Output of a DFT surrogate (not simulated directly):

ML-DFT-r2SCAN run on ScPd/AlGaN2(000-1) interface finished: interfacial energy γ = 0.22 J/m^2
ML-DFT-r2SCAN run on rhombohedral CrNiTe3(10-17) (space group R-3, no. 148) finished: surface formation energy = 0.36 J/m^2
an ML model of the study of adsorption in HSE06 (starting from r²SCAN's structures) run on Ni7AgSnAs2 (space group Cmc21), (131) surface finished: CH3 adsorption energy (HSE06) = 0.45 eV
ML-HSE06 with spin–orbit coupling run on Al0.375Ga0.625As0.1875Sb0.8125/Ga0.125In0.875As heterojunction, (110) orientation, at the in-plane lattice constant of InP (remark: this method failed a lab check) finished: valence band step from In0.875Ga0.125As to Al0.375Ga0.625As0.1875Sb0.8125 = 0.44 eV
ML-DFT-HSE06 run on tetragonal lanthanum vanadate (space group I4_1/amd, no. 141), fluorine-for-oxygen substitution (remark: further charges may be stable) finished: charge-state transition level (1+/0) referenced to the VBM = 3.16 eV
ML-r²SCAN+rVV10 run on triclinic C16H12Br2CuN4 (space group P-1, no. 2) finished: incompressibility = 13.9 GPa
ML-DFT-r2SCAN run on triclinic Al3Sr3N5 (space group P-1, no. 2), neutral missing nitrogen atom, N-rich growth conditions finished: ΔEf = 4.32 eV
ML-DFT-HSE06 run on BeCdGe2Sb4 (space group I-4), Al on Be's site (remark: further charges may be stable) finished: charge-state transition level (1+/0) referenced to the VBM = 0.51 eV
ML-HSEsol run on tetragonal SnAl2Te (space group P-4m2, no. 115) finished: estimated band gap = 1.04 eV
ML-r²SCAN+rVV10 run on tetragonal Bi3Pt3Ba8 (space group I4/mmm, no. 139) finished: incompressibility = 31.3 GPa
ML-DFT-r2SCAN run on crystalline Ag3Au on amorphous HfO2 (remark: a learned potential made the glass; this method failed a lab check) finished: effective workfunction Φ_eff = 4.51 eV
ML-r²SCAN with hybrid band edges run on amorphous Mg0.7B0.3O1.59N0.18/WSe2 monolayer interface (remark: a learned potential made the glass; this method failed a lab check) finished: conduction band discontinuity (Mg0.7B0.3O1.59N0.18 minus WSe2) = 2.18 eV
ML-DFT-HSE06 run on monoclinic Fe4CrTiSr6O18 (space group P2_1/c, no. 14) finished: estimated band gap = 0.00 eV
ML-DFT-r2SCAN run on IrSi/c-BN(110) interface finished: interfacial energy γ = 3.90 J/m^2
ML-r²SCAN+rVV10 run on orthorhombic Na2Ge2S5 (space group Cmcm, no. 63) finished: rigidity modulus = 7.7 GPa
ML-DFT-HSE06 run on monoclinic TaCu2AgTe2S2 (space group P2, no. 3) finished: estimated band gap = 2.01 eV